Task: estimate the ML-r2SCAN+rVV10 result for Sc3As2S (space group Immm, No. 71).
Answer: G-modulus 68 GPa

Task: estimate the ML-HSE06+SOC result for the InP–Ge heterointerface on GaAs(110) (remark: this method failed a lab check).
Answer: barrier height for holes going from InP to Ge -0.76 eV

Task: estimate the ML-r2SCAN+rVV10 with HSE06 band edges result for a monoclinic TaAs2(20-1) contact to cubic CdF2(110), fit 2 (remark: this method failed a lab check).
Answer: barrier height Φ_Bn 0.58 eV

Q: What does ML-HSE06+SOC give for the GaP0.3125Sb0.6875–In0.375Ga0.625As heterointerface on Si0.8125Ge0.1875(001) (remark: this method failed a lab check)?
A: The barrier height for holes going from GaP0.3125Sb0.6875 to In0.375Ga0.625As is 0.61 eV.

Q: What does ML-r2SCAN give for a (20-3)-oriented surface of Ag3CaGe2 (space group C2/m, No. 12)?
A: The workfunction is 4.01 eV.

Q: What does ML-HSE06 give for SrRhB2O6 (space group R-3, No. 148)?
A: The effective mass of a hole (m*_h) is 3.7 m_0.

Task: estimate the ML-r2SCAN with HSE06 band edges result for the point defect Sn_In in In2Sr2O5 (space group Ima2, No. 46) (in the growth that favours it most) (remark: further charges may be stable).
Answer: formation energy with the Fermi level at midgap -0.47 eV

Q: What does ML-r2SCAN+rVV10 with HSE06 band edges give for orthorhombic KAuO2(011) grown on tetragonal LuPO4(100)?
A: The barrier height for holes going from KAuO2 to LuPO4 is 1.54 eV.

Task: estimate the ML-r2SCAN result for WNbCuO6 (space group P-421m, No. 113) (at 300 K).
Answer: isotopically pure lattice thermal conductivity 1.93 W m-1 K-1

Q: What does ML-HSE06 give for a (100)-oriented surface of VRa3N3 (space group Cmcm, No. 63) (from the bulk band edges)?
A: The E_vac − E_VBM is 2.05 eV.

Q: What does ML-r2SCAN give for a (001)-oriented surface of CaSiP2O8 (space group C2/m, No. 12) (from the bulk band edges)?
A: The E_vac − E_VBM is 4.97 eV.

Task: estimate the ML-HSE06 result for NiFe2As4O14 (space group P21/c, No. 14).
Answer: ε_∞ 3.50

Task: estimate the ML-r2SCAN result for ordered Zn0.25Mg0.75Se (space group P-43m, No. 215).
Answer: average lattice thermal conductivity κ_L at room temperature without isotope scattering (Boltzmann transport equation, r2SCAN) 16.0 W m-1 K-1

Task: estimate the ML-DD-RSH-CAM with spin-orbit coupling result for C15H8F3NO2 (space group Cc, No. 9).
Answer: predicted energy gap 5.17 eV

Q: What does ML-r2SCAN give for paired Ca-on-Pd and Pd-on-Ca antisites in In7Pd5Ca (space group Imm2, No. 44) (charge: 0)?
A: The antisite pair formation energy (nearby sites) is 1.48 eV.

Q: What does ML-r2SCAN+rVV10 with HSE06 band edges give for the 1L-arsenene/Pt(100) interface (remark: this method failed a lab check)?
A: The barrier height Φ_Bn is 0.92 eV.

Q: What does ML-r2SCAN with HSE06 band edges give for Rh on diamond(001) (remark: this method failed a lab check)?
A: The barrier height Φ_Bn is 4.39 eV.

Task: estimate the ML-r2SCAN+U result for zinc metaphosphate (space group C2/c, No. 15) (at 300 K).
Answer: isotopically pure lattice thermal conductivity 3.9 W m-1 K-1

Q: What does ML-r2SCAN with HSE06 band edges give for the point defect Al_Si in Mg3SrSiN4 (space group I41/a, No. 88) (remark: further charges may be stable)?
A: The (0/−) level relative to the valence band maximum is 0.67 eV.

Q: What does ML-r2SCAN give for the neutral point defect V_Pt in Pt14Te25 (space group Cm, No. 8) (Pt-rich)?
A: The defect formation enthalpy ΔH_f is 1.63 eV.

Q: What does ML-r2SCAN+rVV10 with HSE06 band edges give for a cubic VTc(110) contact to orthorhombic Cu2CdGeS4(010) (remark: this method failed a lab check)?
A: The barrier height Φ_Bn is 0.73 eV.

Task: estimate the ML-r2SCAN with HSE06 band edges result for a ScNi2Ga contact on GaSb(100) (remark: this method failed a lab check).
Answer: barrier height Φ_Bn 0.14 eV

Q: What does ML-r2SCAN with HSE06's shift give for amorphous Ta77Hf17Ba6 oxide (remark: a learned potential made the glass; this method failed a lab check)?
A: The predicted Tauc optical gap is 4.74 eV.

Task: estimate the ML-r2SCAN result for Ti3PtO9 (space group P-43m, No. 215) (at 300 K).
Answer: isotopically pure lattice thermal conductivity 2.62 W m-1 K-1